| Formula | Space group | System | Functional | Remark | Result |
|---|---|---|---|---|---|
| amorphous Zr0.9Al0.1O1.95 on InGaSb2 | - | - | ML-r2SCAN with hybrid band edges | a learned potential made the glass; this method failed a lab check | electron barrier 2.48 eV |
| YGa2Cu4Sn | Pmc21 | neutral Cu vacancy, Cu-rich | ML-r²SCAN | - | formation energy 0.38 eV |
| BaPtAsO6 | P312 | - | ML-HSE06 | - | electronic permittivity 5.16 |
| a-HfSiO4/crystalline Ta3ZrN4 interface | - | - | ML-r²SCAN | a learned potential made the glass; this method failed a lab check | effective work function 4.80 eV |
| (100) melilite Sr2CoSi2O7 surface | - | from the bulk band edges | ML-HSE06 | - | ionization potential 6.46 eV |
| CaLa2MgZrSe7 | P2_1/c | - | ML-r²SCAN | - | predicted band gap 1.37 eV |
| Sc2PdGa8 | P4/mmm | - | ML-r²SCAN | - | shear modulus 39.4 GPa |
| amorphous Hf47N34Ta19 oxide | - | - | ML-r²SCAN | a learned potential made the glass | static dielectric constant 15.8 |
| Bi7RhSb24S48 | Cm | - | ML-r2SCAN+rVV10 | - | bulk modulus 29.1 GPa |
| Ca3Zr3Cu8Ge8 | P3m1 | - | ML-r²SCAN | - | resistivity at 300 K 40.0 μΩ cm |
| SrRhF6 | Fm-3m | - | ML-r²SCAN | - | predicted band gap 0.40 eV |
| BiZrAsO6 | P-31c | - | ML-HSE06 | - | electronic permittivity 4.69 |